Learned estimates of DFT results for possibly hypothetical materials (not simulated directly):

crystal; space group; method; result
Mg13Te7S6; R-3; ML-DFT-r2SCAN; magnetic moment 0.00 μB/atom
GdV4Sn6; I-42m; ML-DFT-r2SCAN; largest atomic moment 7 μB
calcium peroxide(100); C2/c; ML-DFT-r2SCAN; estimated gap at face 3.4 eV
Tm3Sb5O12; I-43m; ML-DFT-r2SCAN; elastic constant (C12) 42 GPa